Estimates for ideal, clean interfaces

Pnma Ir2Si(010) on F-43m YPtSb(110) | ML-r2SCAN+rVV10 (remark: this method failed a lab check: work of separation) | work of separation: 2.9 J/m²
Ni(111)–GaPO4(01−12) interface | ML-r2SCAN+rVV10 (remark: this method failed a lab check: a work of adhesion's change between two substrates) | work of separation: 1.2 J/m²
Ni2Si(100)/Bi4Se3(0001) interface | ML-r2SCAN+rVV10 | work of separation: 1.6 J/m²
body-centered cubic W(100)/Cu3Au(111) interface | ML-r2SCAN+rVV10 | work of separation: 3.9 J/m²
MgAg(110)/NdZn(110) interface | ML-r2SCAN+rVV10 | work of separation: 1.8 J/m²
VTc(111)/CuAl(001) interface | ML-r2SCAN+rVV10 | work of separation: 4.5 J/m²
LuPd(100)/AlF3(01-12) interface | ML-r2SCAN+rVV10 (remark: this method failed a lab check: work of separation) | work of separation: 1.3 J/m²
R-3m BaSiF6(10-10) on Pca21 ZrO2(100) | ML-r2SCAN+rVV10 | work of separation: 0.6 J/m²
Ni3P(110)/PbBrF(001) interface | ML-r2SCAN+rVV10 (remark: this method failed a lab check: work of separation) | work of separation: 0.5 J/m²
LaSb(100)/GaP(110) interface | ML-r2SCAN+rVV10 (remark: this method failed a lab check: work of separation) | work of separation: 0.7 J/m²
NaCl(100)/Bi2S3(100) interface | ML-r2SCAN+rVV10 | work of separation: 0.2 J/m²
Ag2F(10-10)/orthorhombic CsPbBr3(010) interface | ML-r2SCAN+rVV10 (remark: this method failed a lab check: work of separation) | work of separation: 0.9 J/m²
AuZn(100)/HfO2(001) (Pbca) interface | ML-r2SCAN+rVV10 (remark: this method failed a lab check: work of separation) | work of separation: 1.3 J/m²
Pt2Ge3(100)/RbCaF3(110) interface | ML-r2SCAN+rVV10 (remark: this method failed a lab check: work of separation) | work of separation: 0.7 J/m²
P212121 BaSiO3(001) on Pmc21 AlInN2(110) [wurtzite (10-10)] | ML-r2SCAN+rVV10 | work of separation: 1.6 J/m²
Zr2InN(0001)/Ru2B3(10-12) interface | ML-r2SCAN+rVV10 | work of separation: 4.8 J/m²